Ca6La3Mg3Ir4PdAu (Fm-3m) / ML-r2SCAN / shear modulus G: 24.7 GPa
Na3CdIn2GaF12 (P42nm) / ML-r2SCAN / effective mass of electrons: 0.88 m_0
SnCsAs (P6₃mc, hexagonal), temperature: 300 / ML-r2SCAN / isotopically pure average lattice thermal conductivity at 300 K (r2SCAN, BTE): 2.31 W m⁻¹ K⁻¹
a-ZrO₂–Re₃Mn interface, with 7 O/nm² at the interface / ML-r2SCAN (remark: a learned potential made the glass; this method failed a lab check) / effective work function: 4.70 eV
C₁₄H₁₃N₃O₇ (P-1, triclinic) / ML-r2SCAN+rVV10 / shear modulus G: 6.4 GPa
(001)-oriented Mg₃KCs₂P₃ surface (P4/nmm, tetragonal), from the bulk band edges / ML-HSE06 / VBM depth below vacuum: 1.77 eV
Ti₂Ag₃NaS₆ (Ima2, orthorhombic), absolute temperature 300 K / ML-r2SCAN+rVV10 / κ_lat without phonon-isotope scattering: 0.59 W m⁻¹ K⁻¹
LiBO2 (I-42d), Co on B's site, in the growth that favours it most / ML-r2SCAN with HSE06 band edges (remark: further charges may be stable) / formation energy for EF in the middle of the band gap: 1.07 eV
CoTiO3 (R32) / ML-r2SCAN / effective mass of electrons: 4.1 m_0
(023)-oriented Ac₄GeS₃ surface (Cm, monoclinic) / ML-r2SCAN+rVV10 / workfunction: 2.38 eV
CoMgCuO₃ (P2₁/m, monoclinic) / ML-r2SCAN+U (remark: without LO-TO splitting) / highest phonon wavenumber at q = 0 (without LO–TO splitting): 670 cm^-1
P₂S₇ (P2₁/c, monoclinic), N_S defect / ML-r2SCAN+rVV10 with HSE06 band edges (remark: further charges may be stable) / (0/-) level relative to the valence band maximum: 1.03 eV
aluminum fluoride (Cmcm, orthorhombic), Cuᵢ defect / ML-HSE06 (remark: further charges may be stable) / (0/-) level relative to the valence band maximum: 8.52 eV
Ca8Ga8O19 (Cm) / ML-r2SCAN / effective mass of electrons: 0.58 m_0
AgTa0.25Nb0.75O3/PbTiO3 on NdScO3(001) / an ML model of a dielectric-dependent hybrid with spin–orbit coupling (remark: this method failed a lab check) / barrier height for electrons going from AgTa₀.₂₅Nb₀.₇₅O₃ to PbTiO₃: 0.31 eV
KYSe₂O₈ (C2/m, monoclinic) / ML-r2SCAN and HSE06 / static dielectric constant ε0: 7.5
CuCd2AlSe4 (Cmcm) / ML-r2SCAN / isotopically pure average lattice thermal conductivity at 300 K (r2SCAN, BTE): 1.87 W m⁻¹ K⁻¹
Zr2Ag on AlAs(001) / ML-r2SCAN with HSE06 band edges (remark: this method failed a lab check) / ΦBn: 0.60 eV
Zr3Tc3Ru2O (P63/mcm), (10-12) surface / ML-r2SCAN / workfunction: 3.93 eV
LiUO2(BO3) (P21/c), at 300 K / ML-r2SCAN / κ_lat without phonon-isotope scattering: 3.17 W m⁻¹ K⁻¹
Os(0001) on PbWO4(001) (scheelite structure) / ML-r2SCAN+rVV10 with HSE06 band edges / ΦBn: 1.78 eV
(10-11)-oriented HgSi surface (P6₃/mmc, hexagonal) / ML-PBEsol / workfunction: 4.48 eV
Ba₃AuP₂ (I4/mmm, tetragonal) / ML-r2SCAN / shear modulus G: 19.3 GPa
BiK₃O (Aea2, orthorhombic) / ML-HSE06 / electronic part of the relative permittivity (εel): 4.84